Estimates for ideal, clean interfaces

| Crystal | Theory | Remark | Result |
|---|---|---|---|
| rhombohedral Ni3C (10-14) with a cubic MgPd (110) overlayer | estimated r2SCAN+rVV10 | - | work of separation (WoS) 2.9 J m⁻² |
| NbSi2 (11−21)–Zn (0001) interface | estimated r2SCAN+rVV10 | this method has passed no lab check, and failed one on pairs that react | interfacial cleavage energy 2.2 J m⁻² |
| Pm-3m Cu3Au(111) on P213 CoSi(111) | estimated r2SCAN+rVV10 | - | work of separation (WoS) 2.9 J m⁻² |
| tetragonal Hf3Si2 (100) with an orthorhombic Pd2B (010) overlayer | estimated r2SCAN+rVV10 | - | work of separation (WoS) 4.2 J m⁻² |
| Ti-ended Ti2SC (0001)–CoAl (110) interface | estimated r2SCAN+rVV10 | this method has passed no lab check, and failed one on pairs that react | interfacial cleavage energy 4.6 J m⁻² |
| cubic SrMg (111) with a cubic TiN (100) overlayer | estimated r2SCAN+rVV10 | - | work of separation (WoS) 1.3 J m⁻² |
| cubic GaAs (111)B with a trigonal Ti2O (0001) overlayer | estimated r2SCAN+rVV10 | this method failed a lab check: work of separation | work of separation (WoS) 3.6 J m⁻² |
| hexagonal Pt2Ge (10-10) with an anti-ThCr2Si2-type La2BiO2 (101) overlayer | estimated r2SCAN+rVV10 | - | work of separation (WoS) 1.8 J m⁻² |
| hexagonal WN (0001) with a cubic RuAl (111) overlayer | estimated r2SCAN+rVV10 | - | work of separation (WoS) 5.9 J m⁻² |
| double perovskite Ca3WO6 (10-1) with a cubic Li2S (110) overlayer | estimated r2SCAN+rVV10 | - | work of separation (WoS) 1.2 J m⁻² |
| orthorhombic Ag2SO4 (001) with a cubic HgF2 (111) overlayer | estimated r2SCAN+rVV10 | - | work of separation (WoS) 0.7 J m⁻² |
| cubic SnTe (111) with a rhombohedral Sr3P2O8 (0001) overlayer | estimated r2SCAN+rVV10 | - | work of separation (WoS) 0.3 J m⁻² |
| C2/m TaSb2(001) on Pnma GeS(001) | estimated r2SCAN+rVV10 | this method failed a lab check: work of separation | work of separation (WoS) 1.9 J m⁻² |
| hexagonal Hf3Al3C5 (0001) with a tetragonal TaO2 (100) overlayer | estimated r2SCAN+rVV10 | - | work of separation (WoS) 2.6 J m⁻² |
| tetragonal TiAl3 (001) with a TiSi2 (001) [Cmcm] overlayer | estimated r2SCAN+rVV10 | - | work of separation (WoS) 3.1 J m⁻² |
| tetragonal Ti2N (110) with an orthorhombic Pd2B (110) overlayer | estimated r2SCAN+rVV10 | - | work of separation (WoS) 4.5 J m⁻² |
| trigonal MgAl2C2 (10-11) with an orthorhombic BaPd (010) overlayer | estimated r2SCAN+rVV10 | this method failed a lab check: work of separation | work of separation (WoS) 0.8 J m⁻² |
| orthorhombic GeSe (001) with a tetragonal CuGaSe2 (110) overlayer | estimated r2SCAN+rVV10 | - | work of separation (WoS) 0.4 J m⁻² |
| Pm-3m YbHg(111) on P63/mmc Ti2AlC(0001) | estimated r2SCAN+rVV10 | - | work of separation (WoS) 2.8 J m⁻² |
| NaF (001)–Pd (111) interface | estimated r2SCAN+rVV10 | this method failed a lab check: a work of adhesion's change between two substrates | interfacial cleavage energy 0.5 J m⁻² |
| Fm-3m YSb(100) on Fd-3m Si(100) | estimated r2SCAN+rVV10 | this method failed a lab check: work of separation | work of separation (WoS) 1.3 J m⁻² |
| tetragonal Ni3P (101) with a hexagonal TaSi2 (10-10) overlayer | estimated r2SCAN+rVV10 | - | work of separation (WoS) 3.9 J m⁻² |
| α-Tl (10-10) with a hcp Er (10-10) overlayer | estimated r2SCAN+rVV10 | - | work of separation (WoS) 2.1 J m⁻² |
| cubic SrTiO3 (110) with a cubic GaAs (100) overlayer | estimated r2SCAN+rVV10 | - | work of separation (WoS) 0.8 J m⁻² |
| Pnnm Pd2B(101) on P63mc GaN(11-20) | estimated r2SCAN+rVV10 | this method failed a lab check: work of separation | work of separation (WoS) 1.8 J m⁻² |
| cubic ScPt3 (111) with a Cu3Au-type HfIr3 (110) overlayer | estimated r2SCAN+rVV10 | - | work of separation (WoS) 4.2 J m⁻² |
| hexagonal Hf (0001) with a hexagonal SrAg5 (10-10) overlayer | estimated r2SCAN+rVV10 | - | work of separation (WoS) 2.6 J m⁻² |
| cubic Cu3NbSe4 (100) with a cubic NbC (100) overlayer | estimated r2SCAN+rVV10 | this method failed a lab check: work of separation | work of separation (WoS) 1 J m⁻² |
| D0a Cu3Al (001) with a cubic YB6 (111) overlayer | estimated r2SCAN+rVV10 | - | work of separation (WoS) 2.1 J m⁻² |
| I41/amd TbAsO4(100) on R-3m KNdS2(0001) | estimated r2SCAN+rVV10 | - | work of separation (WoS) 0.4 J m⁻² |
| Pm-3m HoHg(111) on F-43m HfPdSn(100) | estimated r2SCAN+rVV10 | this method failed a lab check: work of separation | work of separation (WoS) 2.6 J m⁻² |
| Hf(0001) on Ta2Si(101) (CuAl2 structure) | estimated r2SCAN+rVV10 | this method has passed no lab check, and failed one on pairs that react | interfacial cleavage energy 4.2 J m⁻² |